Estimated by a model fitted to DFT

When the 0 state of interstitial N in Ga2O3 (β-phase) is calculated with estimated HSE06, the migration barrier is 1.25 eV.
We ran ML-HSE06 on interstitial Fe diffusion in WSe2 (P63/mmc) (bulk 2H, charge +2) and found that its energy barrier for diffusion (excluding formation) is 0.93 eV.
We ran ML-r2SCAN on vacancy-assisted O on Ir sites (with V_Ir) in Ir (Fm-3m) (fcc) and found that its migration energy is 1.65 eV.
When vacancy-assisted Ti on Zn sites (with V_Zn) in charge state 0 in zinc-blende ZnSe is calculated with estimated r2SCAN, the long-range migration barrier is 1.5 eV.
When the Re interstitial, q = +3 in ZrO2 (P42/nmc) (tetragonal) is calculated with ML-predicted r2SCAN, the long-range migration barrier is 2.25 eV.
When As_Si–V_Si pair with charge +2 in silicon is calculated with ML-predicted r2SCAN, the rate-limiting migration barrier is 1.58 eV.
We ran estimated r2SCAN on migration of interstitial carbon in Sc2O3 (Ia-3) (bixbyite, charge +2) and found that its migration enthalpy is 1.87 eV.
We ran surrogate r2SCAN on Ti_int, q = +1 in HfO2 (polar orthorhombic) and found that its energy barrier for diffusion (excluding formation) is 2.75 eV.